Note: every value here is a machine-learned estimate of the named method's result; none was calculated or measured. Some random noise has been added.

In this work, the pairing energy for neutral pair from neutral constituents (positive means attraction) for As replacing Ge paired with Zr replacing Ge in zincblende Si<sub>0.5</sub>Ge<sub>0.5</sub> (ordered alloy) at the ML-predicted HSE06 level is about 0.6 eV.
Evaluating the E_bind (positive = bound) for neutral pair from neutral constituents for the (S_Si–Se_Si) defect complex in zinc blende SiGe (ordered mixed crystal) with ML-predicted HSE06 gives 1.1 eV.
What does ML-predicted HSE06 give for the complex binding energy (neutral defects, positive = bound) of interstitial Cr next to interstitial H in zinc-blende SiGe (F-43m, an ordered alloy)? 1.4 eV.
Density functional theory with ML-predicted HSE06 puts the binding energy (positive if they attract) (between neutral defects) for the S–Ni complex (S_i–Ni_i) in zinc-blende Si0.5Ge0.5 (ordered alloy structure) at about 1.2 eV.
Using ML-predicted HSE06, we find that the binding energy (positive if they attract) (between neutral defects) for a pair made of a lanthanum atom occupying a germanium lattice site and a magnesium atom occupying a germanium lattice site in zinc-blende GeSi (an ordered alloy) is 1.6 eV.
As for diamond-cubic Ge (Fd-3m) containing one Li atom in an interstitial position attached to the vacancy-dopant cluster C3V, the neutral-interstitial binding energy with ML-predicted HSE06 comes out at 2.9 eV.
In the ML-predicted HSE06 description of the S-Be pair (S_Ge–Be_Si) in zinc blende Si0.5Ge0.5 (long-range-ordered alloy), the Eb for neutral defects (isolated defects minus complex) is 2.42 eV.
What does ML-predicted HSE06 give for the pair binding energy (neutral pair from neutral constituents, energy released on pairing) of Ga on Si's site next to vanadium on Si's site in diamond cubic Si (Fd-3m)? 1.3 eV.
In the case of a C_{Ge}-Nᵢ pair in Ge, the association energy (neutral pair from neutral constituents, isolated defects minus complex) from ML-predicted HSE06 is 1.7 eV.
In the ML-predicted HSE06 description of the vacancy-centred GaSb2V cluster in diamond-cubic germanium (remark: all defects neutral), the overall binding energy is 3.8 eV.
Applied to the vacancy-dopant cluster Sn2Ga2V in Si (elemental silicon), ML-predicted HSE06 gives the total binding energy (fully separated minus clustered, neutral charge states throughout) as 4.5 eV.
Estimated Eb for neutral pair from neutral constituents (positive if bound) for Pt on Si's site next to Te on Si's site in diamond cubic Si (Fd-3m) (ML-predicted HSE06): about 1.9 eV.
In the case of a pair made of a substitutional manganese atom and a substitutional molybdenum atom in Si, the binding energy (positive if they attract) (between neutral defects) from ML-predicted HSE06 is about 2.1 eV.
ML-predicted HSE06 puts the interstitial binding energy (relative to the existing neutral cluster and a distant neutral interstitial, positive if bound) for a vacant site bordered by three S in substitutional positions in silicon-I with one Ag atom in an interstitial position attached at 2.8 eV.
The binding energy of the complex (positive = bound) for neutral defects obtained with ML-predicted HSE06 for a defect pair of Re substituting for Ge and an interstitial Al atom (Re_Ge–Al_i) in zinc-blende SiGe (an ordered alloy) is 2.2 eV.
